Compound; Symmetry; Theory; Result
MgB8Sb3As7; Aea2; ML-r²SCAN; direction-averaged coefficient of linear thermal expansion (CLTE) at 300 K 5.1 ×10⁻⁶ K⁻¹
LaYV2O8; I-4m2; ML-r2SCAN, quasi-harmonic to first order; direction-averaged linear expansion coefficient αL(300 K) computed with the r2SCAN functional 3.2 ×10⁻⁶ K⁻¹
RbLi2TlZrO4; Ima2; ML-r2SCAN+rVV10, quasi-harmonic to first order; direction-averaged linear expansion coefficient αL(300 K) computed with the r2SCAN functional 15.9 ×10⁻⁶ K⁻¹
ordered MgSiAs1.5P0.5; C2; ML-r2SCAN, quasi-harmonic to first order; direction-averaged linear expansion coefficient αL(300 K) computed with the r2SCAN functional 4.7 ×10⁻⁶ K⁻¹
Li26NiBi9; P6_3/mcm; ML-r2SCAN+rVV10, quasi-harmonic to first order; direction-averaged linear expansion coefficient αL(300 K) computed with the r2SCAN functional 23.6 ×10⁻⁶ K⁻¹
NbNi3Ge2; C2/m; ML-r2SCAN, quasi-harmonic to first order; direction-averaged linear expansion coefficient αL(300 K) computed with the r2SCAN functional 10.1 ×10⁻⁶ K⁻¹
CaSrRu; P-3m1; ML-r2SCAN, quasi-harmonic to first order; direction-averaged linear expansion coefficient αL(300 K) computed with the r2SCAN functional 15.9 ×10⁻⁶ K⁻¹
Sr3Ca2Si5O15; C2; ML-r²SCAN; direction-averaged coefficient of linear thermal expansion (CLTE) at 300 K 9.3 ×10⁻⁶ K⁻¹
Ba3HfTiGe2O10; C2; ML-r²SCAN; direction-averaged coefficient of linear thermal expansion (CLTE) at 300 K 8.4 ×10⁻⁶ K⁻¹
Ta2GeC; Fm-3m; ML-r2SCAN, quasi-harmonic to first order; direction-averaged linear expansion coefficient αL(300 K) computed with the r2SCAN functional 7.3 ×10⁻⁶ K⁻¹
NiCuIn3; P3m1; ML-r²SCAN; direction-averaged coefficient of linear thermal expansion (CLTE) at 300 K 16.0 ×10⁻⁶ K⁻¹
NbP; Cmcm; ML-r²SCAN; direction-averaged coefficient of linear thermal expansion (CLTE) at 300 K 6.5 ×10⁻⁶ K⁻¹